Approximate values: calculated results with some random noise added.

The predicted barrier to migration in the [0 0 1] direction for P hopping between interstitial positions in α-quartz silica (1+ charge state) (remark: The lowest form's or the saddle's largest moves, in the smaller cell and then in HSE06, add up to over 0.8 Å, so HSE06's value is less sure), using approximate r²SCAN, is 0.71 eV.
Within the approximate r²SCAN approximation, the energy barrier for three-dimensional migration for C hopping between interstitial positions in wurtzite beryllium oxide (2- charge state) takes the value 1.63 eV.
In approximate r²SCAN, the energy barrier for three-dimensional migration associated with vacancy-assisted diffusion of substitutional S on O sites in rutile germanium dioxide (neutral charge state) is about 3.42 eV.
We report the approximate HSE06 energy barrier for three-dimensional migration for S migration by the vacancy mechanism in SiC (F-43m, 3C, on Si's site, paired with a vacancy of Si, charge +1, unpaired electrons: 1) as about 6.0 eV.
In approximate r²SCAN, the migration energy in the (0 0 1) plane associated with Co hopping between interstitial positions in hexagonal boron nitride (neutral charge state, unpaired electrons: 1) is about 0.16 eV.
We report the approximate HSE06 energy barrier for three-dimensional migration for O hopping between interstitial positions in zinc blende ZnTe (neutral charge state) as 1.22 eV.
Estimated migration energy in the (0 0 1) plane for vacancy-assisted diffusion of substitutional As on Si sites in 4H-silicon carbide (2- charge state, unpaired electrons: 1) (approximate HSE06): about 2.67 eV.
With exchange and correlation described by approximate r²SCAN, the energy barrier for three-dimensional migration for Au migration by the interstitial mechanism in SrTiO3 (I4/mcm, tetragonal, charge +1) is 1.97 eV.
Approximate r²SCAN | Co hopping between interstitial positions in garnet YAG (3+ charge state, unpaired electrons: 4) | energy barrier for three-dimensional migration | about 1.18 eV
Next is Ge migration by the interstitial mechanism in HfZrO4 (Pc, ordered ferroelectric, charge +4), where approximate r²SCAN puts the barrier to migration in the [1 0 0] direction at about 2.20 eV.
If you need the migration energy in the (0 0 1) plane for Ta hopping between interstitial positions in hexagonal lanthanum oxide (2+ charge state, unpaired electrons: 3), approximate r²SCAN gives 2.2 eV.
Approximate HSE06 migration energy in the (0 0 1) plane for Cr migration by the interstitial mechanism in SnO (P4/nmm, tetragonal, charge 0, unpaired electrons: 2) (remark: At the lowest form or the saddle a carrier is only weakly bound, and spreads over much of the supercell; If the spin changes on the way, to 4 unpaired electrons, the barrier in r2SCAN in the smaller cell could be as low as 1.52 eV): about 2.2 eV.
Modelling vacancy-assisted diffusion of substitutional Y on Ga sites in β-gallium oxide (3- charge state) (remark: r2SCAN's barrier changed by +0.34 eV from the smaller supercell to the larger, so it may not be converged in the cell's size; In r2SCAN a form with the empty site further from the guest, or the host further rearranged, lies up to 0.2 eV below the lowest compact form) with approximate HSE06, one finds that the barrier to migration in the [0 1 0] direction is about 1.7 eV.
For Ag hopping between interstitial positions in ordered ferroelectric Hf0.5Zr0.5O2 (1+ charge state), the approximate HSE06 barrier to migration in the [1 0 0] direction is about 1.37 eV.
With exchange and correlation described by approximate r²SCAN, the energy barrier for three-dimensional migration for vacancy-assisted diffusion of substitutional Ge on Ir sites in fcc iridium is 2.9 eV.
